{"compound": "tetragonal BeSnP2", "space_group": "I-42d", "system": "vacant P site", "method": "ML-HSE06", "remark": "further charges may be stable", "trap level Et − Ev (+/0) [eV]": 0.69}
{"compound": "AlF3 (10-11) on a CdTe (100) substrate, lattice match 2", "method": "ML-r2SCAN+rVV10", "remark": "this method failed a lab check", "interfacial work of separation [J m-2]": 0.57}
{"compound": "MnPt (001) on an AgScO2 (0001) substrate", "method": "ML-r2SCAN+rVV10", "remark": "this method failed a lab check", "interfacial work of separation [J m-2]": 2.30}
{"compound": "YGe3 (021) on a NbTe2 (20-1) substrate", "method": "ML-r2SCAN+rVV10", "remark": "this method failed a lab check", "interfacial work of separation [J m-2]": 0.66}
{"compound": "orthorhombic AgFeI4", "space_group": "Pnma", "method": "ML-r2SCAN+rVV10", "K0 [GPa]": 13.3}
{"compound": "orthorhombic LiYB6O9F4", "space_group": "Pna2_1", "method": "ML-r²SCAN", "electron effective mass [m_e]": 0.78}
{"compound": "Cmc21 Al4CO4(110) on R-3m Ba2NF(01-12), fit 3", "method": "ML-r2SCAN+rVV10 with HSE06 band edges", "valence band offset of Al4CO4 with respect to Ba2NF [eV]": -2.67}
{"compound": "tetragonal PrLuO2I2", "space_group": "P4mm", "method": "ML-HSE06", "remark": "4f levels left out", "estimated bandgap [eV]": 4.42}
{"compound": "Mg3ZnO4", "space_group": "Cm", "method": "ML-r²SCAN", "orientation-averaged linear expansion coefficient α(300 K) [×10⁻⁶ K⁻¹]": 4.8}
{"compound": "monoclinic Nd2CuIr2O8", "space_group": "Cm", "method": "ML-r²SCAN", "E_f [eV per atom]": -1.93}
{"compound": "Y2In on GaP(110)", "method": "ML-r²SCAN", "interfacial energy per unit area (γ_int) [J m-2]": -1.40}
{"compound": "triclinic LiGeSeS", "space_group": "P1", "method": "ML-r2SCAN+rVV10", "shear modulus [GPa]": 13.6}
{"compound": "monoclinic Ba4CuAu(001) surface", "space_group": "P2_1/c", "method": "an ML model of the study of adsorption in HSE06+D4 (starting from r2SCAN+rVV10's structures)", "H adsorption energy (HSE06+D4) [eV]": -0.65}
{"compound": "two-layer Hf2PS2 slab", "method": "ML-r2SCAN+rVV10", "remark": "this method failed a lab check", "work of adhesion [J m-2]": 0.324}
{"compound": "rhombohedral Pb3MoO6", "space_group": "R3", "method": "ML-HSE06", "remark": "without LO-TO splitting", "highest Γ-point phonon frequency [1/cm]": 807}
{"compound": "rhombohedral W2O3(PO4)2", "space_group": "R-3m", "method": "ML-r2SCAN+U", "remark": "without LO-TO splitting", "highest Γ-point phonon frequency [1/cm]": 1264}
{"compound": "AlAs (110) contacted by VIr", "method": "ML-r²SCAN", "interfacial energy per unit area (γ_int) [J m-2]": 1.15}
{"compound": "rhombohedral ZnZrO3", "space_group": "R3c", "method": "ML-r²SCAN", "K0 [GPa]": 178}
{"compound": "orthorhombic ordered K0.75Na0.25ZrS2F", "space_group": "Pna2_1", "method": "ML-HSE06", "estimated bandgap [eV]": 2.69}
{"compound": "monoclinic In2Se3", "space_group": "P2_1/c", "system": "substitutional Cr impurity at the In site", "method": "an ML model of the study of a defect (r2SCAN+rVV10, against HSE06's band edges, with one trapped carrier's self-interaction removed)", "remark": "further charges may be stable", "defect formation energy (DFE) with EF at the center of the band gap, under defect-favoring growth conditions [eV]": 1.01}
{"compound": "MnBi6As4O20", "space_group": "P-1", "system": "(001) surface", "method": "ML-r²SCAN", "ionization energy [eV]": 4.97}
{"compound": "amorphous Ca53Al39Sc8 oxide", "method": "ML-r2SCAN with HSE06's shift", "remark": "a learned potential made the glass; this method failed a lab check", "estimated optical gap E_opt from Tauc extrapolation [eV]": 5.26}
{"compound": "CaZrV2O8", "space_group": "I-4m2", "system": "Li on Ca's site, in the growth that favours it most", "method": "ML-r2SCAN with HSE06 band edges", "remark": "further charges may be stable", "formation energy ΔEf with the Fermi level at the center of the bandgap [eV]": 1.19}
{"compound": "Hg0.125Mg0.875S0.75Te0.25/MgS1−xTex (x = 0.75) heterojunction, strained to ZnSe (001)", "method": "ML-HSE06+SOC", "remark": "this method failed a lab check", "valence band offset of Hg0.125Mg0.875S0.75Te0.25 with respect to MgS0.25Te0.75 [eV]": -0.66}
{"compound": "a-Y0.95Al0.05O0.734N0.51", "method": "ML-r2SCAN with HSE06's shift", "remark": "a learned potential made the glass; this method failed a lab check", "estimated optical gap E_opt from Tauc extrapolation [eV]": 3.08}
{"compound": "hexagonal CaY3Ge4", "space_group": "P-6", "system": "Ge interstitial migration, path: the easiest", "method": "ML-r2SCAN on a learned potential's paths", "diffusion barrier [eV]": 0.53}
{"compound": "triclinic Be3Si2Sn5Se2S3", "space_group": "P1", "method": "ML-r2SCAN and r2SCAN+rVV10", "εs": 14.1}
{"compound": "a-(La2O3)0.77(WO3)0.23", "method": "ML-r2SCAN with HSE06's shift", "remark": "a learned potential made the glass; this method failed a lab check", "estimated optical gap E_opt from Tauc extrapolation [eV]": 4.40}
{"compound": "tetragonal Ca2NiCoRh2", "space_group": "P4_2/mnm", "method": "ML-r²SCAN", "shear modulus [GPa]": 40.3}
{"compound": "tetragonal ordered Ba0.5Ca0.5S", "space_group": "P4/mmm", "method": "ML-r2SCAN+rVV10", "K0 [GPa]": 53}
{"compound": "tetragonal Ba3SiS5", "space_group": "I4/mcm", "method": "ML-r2SCAN+rVV10", "remark": "without LO-TO splitting", "highest Γ-point phonon frequency [1/cm]": 560}
{"compound": "NbGa3 (112)/Te (10-10)", "method": "ML-r2SCAN+rVV10 with HSE06 band edges", "remark": "this method failed a lab check", "Ec − EF at the interface [eV]": 0.29}